Estimated by a model fitted to DFT

[surrogate HSE06] zirconium(IV) silicate (I41/amd, no. 141), defect pair of hafnium substituting for silicon and zinc substituting for silicon (Hf_Si–Zn_Si): binding energy of the complex (neutral defects, positive = bound) = 0.32 eV
[ML-HSE06] hafnium zirconate (Pc, no. 7), defect pair of gallium substituting for zirconium and silicon substituting for zirconium (Ga_Zr–Si_Zr), long-range-ordered alloy: binding energy of the complex (Ga_Zr^{0} + Si_Zr^{+} → (Ga_Zr-Si_Zr)^{+}, positive = bound) = 0.55 eV
[ML-estimated HSE06] anatase titanium(IV) oxide (I41/amd, no. 141), defect pair of bromine substituting for oxygen and an interstitial hydrogen atom (Br_O–H_i): binding energy of the complex (neutral defects, positive = bound) = -0.08 eV
[ML-HSE06] diamond cubic Si (Fd-3m), Au on Si's site next to interstitial Cl: binding energy of the complex (Au_Si^{-} + Cl_i^{+} → (Au_Si-Cl_i)^{0}, positive = bound) = 1.25 eV
[ML-HSE06] rhombohedral lanthanum aluminium oxide, defect pair of barium substituting for lanthanum and a vacancy on the oxygen sublattice (Ba_La–V_O): binding energy of the complex (p-type limit, E_F = E_v, positive = bound) = 0 eV
[ML-estimated HSE06] zinc monoselenide, defect pair of a vacancy on the selenium sublattice and an interstitial iron atom (V_Se–Fe_i): binding energy of the complex (V_Se^{2+} + Fe_i^{+} → (V_Se-Fe_i)^{3+}, positive = bound) = -0.52 eV
[ML-estimated HSE06] germanium, defect pair of gallium on a lattice site and antimony on a lattice site (Ga_Ge–Sb_Ge): binding energy of the complex (Ga_Ge^{-} + Sb_Ge^{+} → (Ga_Ge-Sb_Ge)^{0}, positive = bound) = 0.44 eV
[ML-predicted HSE06] monoclinic gallium sesquioxide, defect pair of chlorine substituting for oxygen and sodium substituting for gallium (Cl_O–Na_Ga): binding energy of the complex (n-type limit, E_F = E_c, positive = bound) = 1.29 eV
[ML-predicted HSE06] monoclinic HfO2 (P21/c), Lu on Hf's site next to interstitial N: binding energy of the complex (Lu_Hf^{-} + N_i^{-} → (Lu_Hf-N_i)^{2-}, positive = bound) = -0.07 eV
[ML-HSE06] 4H-carborundum, defect pair of antimony substituting for silicon and an interstitial fluorine atom (Sb_Si–F_i): binding energy of the complex (Sb_Si^{+} + F_i^{-} → (Sb_Si-F_i)^{0}, positive = bound) = 0.6 eV
[ML-HSE06] cassiterite (tin(IV) oxide), defect pair of carbon substituting for oxygen and gallium substituting for tin (C_O–Ga_Sn): binding energy of the complex (neutral defects, positive = bound) = 3.69 eV
[ML-predicted HSE06] β-trisilicon tetranitride (P63/m, no. 176), defect pair of carbon substituting for nitrogen and calcium substituting for silicon (C_N–Ca_Si): binding energy of the complex (C_N^{+} + Ca_Si^{+} → (C_N-Ca_Si)^{2+}, positive = bound) = 2.25 eV
[ML-estimated HSE06] gallium mononitride, defect pair of silicon substituting for gallium and an interstitial copper atom (Si_Ga–Cu_i): binding energy of the complex (neutral defects, positive = bound) = 0.93 eV
[ML-estimated HSE06] Cu2O (Pn-3m), Ag on Cu's site next to interstitial Be: binding energy of the complex (Ag_Cu^{0} + Be_i^{2+} → (Ag_Cu-Be_i)^{2+}, positive = bound) = 0.28 eV
[ML-predicted HSE06] InGaZnO4 (P2/m), Ti on Zn's site next to interstitial In, an ordered alloy: binding energy of the complex (Ti_Zn^{2+} + In_i^{+} + e⁻ → (Ti_Zn-In_i)^{2+}, positive = bound) = -0.35 eV
[ML-estimated HSE06] zinc blende SiGe, defect pair of carbon substituting for germanium and phosphorus substituting for germanium (C_Ge–P_Ge), long-range-ordered alloy: binding energy of the complex (neutral defects, positive = bound) = -0.05 eV
[ML-estimated HSE06] monoclinic ZrO2 (P21/c), interstitial Ni next to interstitial vanadium (V, which isn't a vacancy): binding energy of the complex (Ni_i^{+} + vanadium_i^{3+} → (Ni_i-vanadium_i)^{4+}, positive = bound) = -0.43 eV
[ML-HSE06] magnesium monoxide, defect pair of phosphorus substituting for magnesium and tellurium substituting for oxygen (P_Mg–Te_O): binding energy of the complex (n-type limit, E_F = E_c, positive = bound) = 1.94 eV
[surrogate HSE06] carbon (Fd-3m, no. 227), defect pair of indium on a lattice site and selenium on a lattice site (In_C–Se_C): binding energy of the complex (In_C^{-} + Se_C^{0} → (In_C-Se_C)^{-}, positive = bound) = 0.07 eV
[ML-HSE06] zinc-blende GaAs (F-43m), Cu on Ga's site next to F on As's site: binding energy of the complex (n-type limit, E_F = E_c, positive = bound) = 0.71 eV
[estimated HSE06] alpha-quartz silicon(IV) oxide, defect pair of strontium substituting for silicon and zirconium substituting for silicon (Sr_Si–Zr_Si): binding energy of the complex (p-type limit, E_F = E_v, positive = bound) = 0.71 eV
[ML-HSE06] aluminium nitride, defect pair of silver substituting for aluminum and indium substituting for aluminum (Ag_Al–In_Al): binding energy of the complex (neutral defects, positive = bound) = 0.06 eV
[ML-HSE06] hexagonal lanthanum sesquioxide, defect pair of bromine substituting for oxygen and zirconium substituting for lanthanum (Br_O–Zr_La): binding energy of the complex (neutral defects, positive = bound) = 1.17 eV
[surrogate HSE06] CuAu-I ordered InGaAs2 (P-4m2, no. 115), defect pair of copper substituting for indium and a vacancy on the indium sublattice (Cu_In–V_In), long-range-ordered alloy: binding energy of the complex (Cu_In^{0} + V_In^{-} → (Cu_In-V_In)^{-}, positive = bound) = 0.6 eV